Machine-learning estimates, not calculations

Crystal  Theory  Remark  W_sep [J m-2]
ZnGeAs2 (101) on a UO3 (110) substrate  surrogate r2SCAN+rVV10  -  0.8
LaCu2 (10-11) on a TmIn3 (111) substrate  surrogate r2SCAN+rVV10  -  2
Nb3Sn (110) on a Nb2AlC (0001) substrate  surrogate r2SCAN+rVV10  -  4.4
LaInO3 (110) on an InF3 (01-12) substrate  surrogate r2SCAN+rVV10  -  1.7
Pr (0001) on a MnGa (001) substrate  surrogate r2SCAN+rVV10  -  2.6
Pd (001) coating on HfGeO4 (112) (scheelite structure)  surrogate r2SCAN+rVV10  this method failed a lab check: a work of adhesion's change between two substrates  1.7
KMgF3 (100) on a NaHoS2 (10-14) substrate  surrogate r2SCAN+rVV10  -  1.1
Er (10-11) on a cubic ZrO2 (111) substrate  surrogate r2SCAN+rVV10  this method failed a lab check: work of separation  2.2
Ag2O (110) on a Sc2Te3 (001) substrate  surrogate r2SCAN+rVV10  -  1.5
R-3m Bi4Se3(0001) on Pnnm CrB4(001)  surrogate r2SCAN+rVV10  -  1.1
ZnO (10-10) on a Ca2SiO4 (100) substrate  surrogate r2SCAN+rVV10  -  1.7
PtSi (101) on a PtSn2 (110) substrate  surrogate r2SCAN+rVV10  -  2
ThSe (100) on a BaO (100) substrate  surrogate r2SCAN+rVV10  this method failed a lab check: work of separation  0.8
Pd (100) on a ZrSi2 (010) substrate  surrogate r2SCAN+rVV10  -  5
NdScO3 (101) on a ZnGa2Se4 (001) substrate  surrogate r2SCAN+rVV10  -  1.7
HfN (100) on a Bi2Te3 (0001) substrate  surrogate r2SCAN+rVV10  this method failed a lab check: work of separation  1
FeB (110) on a LuRh2 (110) substrate  surrogate r2SCAN+rVV10  -  4.3
PdSi (011) on a TaNi2 (112) substrate  surrogate r2SCAN+rVV10  -  4
Pr (0001) on a LaRh2 (111) substrate  surrogate r2SCAN+rVV10  -  2.5
SrS2 (001) on a CdZnTe2 (100) [zincblende (110)] substrate  surrogate r2SCAN+rVV10  -  0.6
ZrTe2 (0001) on a GaAs (110) substrate  surrogate r2SCAN+rVV10  this method failed a lab check: work of separation  0.2
Pm-3m RuAl(100) on I4/mmm In(101)  surrogate r2SCAN+rVV10  -  3.9
Nb4N5 (001) on a Ru (0001) substrate  surrogate r2SCAN+rVV10  -  2.9
PbBr2 (001) on a trigonal La2O3 (01-11) substrate  surrogate r2SCAN+rVV10  -  0.5
Cu3Au (100) on a LaS (100) substrate  surrogate r2SCAN+rVV10  -  1.8
Mo3Ga (110) on an Os (10-11) substrate  surrogate r2SCAN+rVV10  -  5.7
Rh (001) coating on NaF (001) (rock salt structure)  surrogate r2SCAN+rVV10  this method failed a lab check: a work of adhesion's change between two substrates  0.5
ScF3 (110) on a TmN (100) substrate  surrogate r2SCAN+rVV10  -  0.7
Zr2Ni (211) on a PbTe (110) substrate  surrogate r2SCAN+rVV10  this method failed a lab check: work of separation  1.8
Fd-3m Bi2Sn2O7(110) on Fm-3m SrO(100)  surrogate r2SCAN+rVV10  -  1
Nb3Si (100) on a ScGe (001) substrate  surrogate r2SCAN+rVV10  -  2.8
Li2CeP2 (10-11) on a SrCuAs (11-20) substrate  surrogate r2SCAN+rVV10  -  1.3